compound	symmetry	theory	remark	result
CuBe2Yb2Si2O10	P2_1/c	ML-r2SCAN+U	-	formation energy -3.0 eV/atom
Ge(100)–Mo3Si interface	-	ML-r2SCAN with HSE06 band edges	this method failed a lab check	electron barrier 0.6 eV
K2Ni2PO4F6	P-1	ML-HSE06 hybrid DFT	-	electronic permittivity 2.6
sulfuryl difluoride	Fmm2	ML-r2SCAN+rVV10	-	formation energy -1.7 eV/atom